Estimated by a model fitted to DFT

[ML-predicted DFT-HSE06] cubic Y2O3 (space group Ia-3), Nb on Y's site next to Sr on Y's site (remark: shallow levels aren't counted): (0/1+) charge transition level above the VBM = 3.76 eV
[surrogate DFT-HSE06] zinc-blende GaAs (space group F-43m), O on As's site next to interstitial Li (remark: shallow levels aren't counted): (0/2+) charge transition level above the VBM = 0.46 eV
[estimated DFT-HSE06] ZrSiO4 (space group I41/amd), Mg on Si's site next to Mg on Zr's site (remark: shallow levels aren't counted): (1−/0) charge transition level above the VBM = 1.25 eV
[ML-DFT-HSE06] cubic diamond (carbon), S_C-La_C associate (remark: shallow levels aren't counted): (0/1+) charge transition level above the VBM = 4.1 eV